Predictions of a model fitted to DFT for real and hypothetical materials (not simulated directly)

When the (011) surface of Ni6SiB2 [Immm] is calculated with ML-r2SCAN, the surface energy γ is 2.23 J/m^2. We ran ML-HSE06 on AgAl3Sb2S2 [P-4m2] and found that its ion-clamped dielectric constant is 7.36. We ran ML-r2SCAN on C17H11NO4 [P-1] (T = 300 K) and found that its kL (no isotope scattering) is 1.71 W/(m·K). When the Y_Ba defect in Ba2LaTaO6 [P21/c] (at the defect's most favorable μ limit) is calculated with ML-r2SCAN with HSE06 band edges (remark: further charges may be stable), the formation energy for EF in the middle of the band gap is -0.02 eV. When CBrCl2F3 [Cmce] is calculated with ML-HSE06, the predicted Eg is 3.95 eV. We ran ML-HSE06+SOC on In0.3125Al0.6875As0.5Sb0.5/InAs on GaSb(001) (remark: this method failed a lab check) and found that its VBO (In0.3125Al0.6875As0.5Sb0.5 relative to InAs) is 0.10 eV. We ran ML-r2SCAN+rVV10 on TmIn3(100) [Pm-3m] on Ru(10-11) [P63/mmc], fit 3 (remark: this method failed a lab check) and found that its separation work is 3.67 J/m^2. We ran ML-r2SCAN on melt-quenched amorphous Ge0.25Te0.54Se0.21 (remark: a learned potential made the glass) and found that its dielectric constant κ (static) is 19.3. We ran ML-r2SCAN+rVV10 on Be28O5S23 [P-4m2] and found that its compression modulus is 116 GPa. We ran ML-HSE06 on a (0001) slab of Ba3MgSb2O9 [P63/mmc] (from the bulk band edges) and found that its ionization energy is 5.45 eV. When a (113) slab of TiVAl2 [P4/mmm] is calculated with ML-RPBE, the ΔE_ads(OH) at the RPBE level is -1.56 eV. We ran ML-PBEsol on WSi3N4 [Pm-3m] and found that its intrinsic resistivity at 300 K is 18.0 micro-ohm cm. When a Mg2PN3(100) [Cmc21]/GaBO3(10-14) [R-3c] stack is calculated with ML-r2SCAN+rVV10 with HSE06 band edges, the VBO (Mg2PN3 relative to GaBO3) is 3.30 eV. When I4/mcm Hf2Ge(101) on I4/mmm CsAuCl3(100), fit 2 is calculated with ML-r2SCAN+rVV10 (remark: this method failed a lab check), the separation work is 2.23 J/m^2. When NiSb2 on c-BN(001) is calculated with ML-r2SCAN, the interfacial energy is 5.03 J/m^2. When a (102) slab of RhNiAl2 [P4/mmm] is calculated with an ML model of the study of adsorption in HSE06+D4 (starting from r2SCAN's structures), the E_ads of H2O (HSE06+D4) is -0.68 eV.